Estimates, from a fitted model

For each compound: ML-estimated fundamental band gap [eV]; ML-estimated melting point T_m [kelvins]; ML-estimated Debye temperature [kelvin]; ML-estimated energy of formation [eV/atom]
Ti₄Ba₂O₉F₂ is 3.20, 1780, 447, -3.47
Mg₀.₆₆Zn₀.₃₄Cu₂SnS₄ is 1.51, 1239, 304, -0.69
TbCu₃Te₂.₈₅Se₀.₁₅ is 0.41, 1345, 212, -0.68
Fe₃LaPO₄F₆ is 3.29, 1288, 395, -2.82
Cu₁.₅Ag₀.₅ZnSnSe₄ is 0.98, 1082, 232, -0.47
LiInI₃.₉₉Br₀.₀₁O₁₂ is 4.27, 788, 237, -0.72
ZnFe2Se4O11.4S0.6 is 2.86, 952, 328, -1.25
Cu₂RbBI₂O₃ is 3.27, 919, 184, -1.38
Sr₃Gd₂P₄S₁₆ is 3.26, 1246, 261, -1.36
H4RuC5INO5 (P21/c) is 2.56, 526, 214, -0.57
Fe₀.₀₉In₀.₉₁NaO₂ is 3.03, 1715, 448, -1.89
Mg3Tl2Te4 is 1.84, 1106, 150, -0.76
Mn₀.₂₁Zn₀.₇₉Ga₂Se₄ is 2.41, 1322, 251, -0.80
AlZnSbSe4 is 1.91, 1063, 208, -0.71
CsIn₀.₉Fe₀.₁O₂ is 2.70, 1420, 235, -1.75
LiSrN is 1.41, 1256, 372, -0.60
InZnPS is 2.12, 1490, 307, -0.66
Ag₂MgSm₄GeS₁₀ is 2.29, 1453, 279, -1.60
LaSeBr is 2.88, 1474, 205, -2.32
AgCsO₂ is 1.89, 1010, 165, -0.81
Rb4SiNi2S6 is 1.84, 1123, 197, -1.10
Rb2ZnS4 (Pnma) is 2.89, 841, 203, -1.01
Mg0.94Mn0.06Y2S4 (Fd-3m) is 3.12, 1845, 314, -2.14
PtPd₃Bi₂S₈ is 0.77, 1095, 216, -0.40